In place of calculations or measurements, all entries below give a machine-learned model's estimate of what the named method would yield. Some random noise has been added.

With exchange and correlation described by ML-estimated HSE06, the neutral binding energy (referenced to the two isolated neutral defects, positive if pairing is favoured) for substitutional La on the Sn site and the Mg-on-Sn substitution side by side in SnO is 0.4 eV.
Here the pairwise binding energy for the Ru interstitial with substitutional F on the Se site as its nearest neighbour in WSe2 (P63/mmc) (remark: all defects neutral) is given by ML-estimated HSE06 as 1.1 eV.
The predicted association energy (energy released on pairing, with all species neutral) for Cu substituting for Zr adjacent to Ag substituting for Zr in zircon, ZrSiO4, using ML-estimated HSE06, is about 0.51 eV.
This section concerns a complex of one P atom in place of a host O atom and a single Na interstitial at nearest-neighbour separation in HfO2 (P21/c), whose complex binding energy (sum of the two neutral formation energies minus that of the neutral pair) in ML-estimated HSE06 is 3.2 eV.
The table lists the ML-estimated HSE06 neutral-state binding energy for a defect pair in In2O3 (Ia-3) with an empty O lattice site next to Be occupying one In site as 3.3 eV.
Applied to a complex of substitutional Si on the O site and an extra B atom between lattice sites at nearest-neighbour separation in θ-Al2O3, ML-estimated HSE06 gives the pair binding energy (energy of the isolated neutral defects minus that of the neutral pair) as about 4.58 eV.
The entry for the nearest-neighbour pair of one Ta atom in an interstitial position and F at an interstitial site in GaAs records the ML-estimated HSE06 binding energy (energy released when two neutral defects form a neutral pair) as about 1.46 eV.
Next is one Hf atom in an interstitial position and Ag occupying one La site in adjacent positions in the La2O3 lattice, where ML-estimated HSE06 puts the pair binding energy (energy of the isolated neutral defects minus that of the neutral pair) at 6.6 eV.
If you need the pair binding energy (neutral charge states, negative if unbound) for F at an interstitial site next to interstitial Li in HfO2 (Pca21), ML-estimated HSE06 gives 4.4 eV.
Using ML-estimated HSE06, we find that the binding energy for Bi on the Zn sublattice and one P atom in place of a host Zn atom in adjacent positions in the crystalline InGaZnO4, with Ga and Zn ordered in rows lattice (remark: all defects neutral) is 0.7 eV.
The neutral-pair binding energy that ML-estimated HSE06 assigns to the Au interstitial and an interstitial O atom side by side in bulk hexagonal BN is 2.0 eV.
Method: ML-estimated HSE06; property: pair dissociation energy (energy needed to split the neutral pair into isolated neutral defects); structure: BAs (F-43m) containing the Bi-on-B substitution and an interstitial Zr atom as nearest neighbours; value: -0.1 eV.
With ML-estimated HSE06, the binding energy for a single Ca atom replacing B and the Fe-on-B substitution side by side in cubic BN (remark: all defects neutral) is 0.3 eV.
What does ML-estimated HSE06 give for the pair dissociation energy (energy needed to split the neutral pair into isolated neutral defects) of bulk hexagonal BN containing Y occupying one B site and Li at a site normally held by B as nearest neighbours? 2.4 eV.
Checked the ML-estimated HSE06 defect-pair binding energy (all species neutral, positive for attraction) for substitutional Be on the Sn site with Br on the O sublattice as its nearest neighbour in rutile SnO2 and got 4.5 eV.
Applied to one S atom in place of a host O atom and the B interstitial in adjacent positions in the β-Ga2O3 lattice, ML-estimated HSE06 gives the pair dissociation energy (energy needed to split the neutral pair into isolated neutral defects) as -0.5 eV.
Checked the ML-estimated HSE06 neutral-state binding energy for P occupying one La site in the first coordination shell of substitutional As on the O site in LaAlO3 (R-3c) and got 4.3 eV.
